Predictions of a model fitted to DFT (not first-principles results).

With ML-r²SCAN, we obtain for Ag2 Sn2 U1 (P4/nmm, No. 129) a plasma frequency of 2.83 eV.

Calculations on Ag8 Ni3 Sr3 Y5 (P4/mmm, No. 123) with ML-r²SCAN yield a plasma frequency of 3.87 eV.

Calculations on SrRh2Sb2 (I4/mmm) with ML-r²SCAN yield a plasma frequency of 3.98 eV.

Calculations on In1 N1 Ni1 Sc2 (P4/mmm, No. 123) with ML-r²SCAN yield a plasma frequency of 3.65 eV.